These calculated values have been blurred a little, so none is exact

The Ti_Hf-Zr_Hf pair in polar orthorhombic HfO2 [Pca21] was studied in approximate HSE06, where its binding energy associated with Ti_Hf(-1) + Zr_Hf(0) → Ti_Hf–Zr_Hf(-1) equals 0.25 eV.
The O_i-O_i complex in alpha-quartz SiO2 [P3221] was studied in approximate HSE06, where its equilibrium binding energy at the valence band's top equals 0.89 eV.
Nitrogen substituting for oxygen next to nitrogen in place of one oxygen atom in theta-Al2O3 was studied in approximate HSE06, where its binding energy at E_F = the valence band's top equals 1.36 eV.
Within approximate HSE06, Sb on Si's site next to Se on Si's site in silicon is found to have a binding energy (positive if they attract) (Sb_Si(+1) + Se_Si(+1) → Sb_Si–Se_Si(+2)) of -0.28 eV.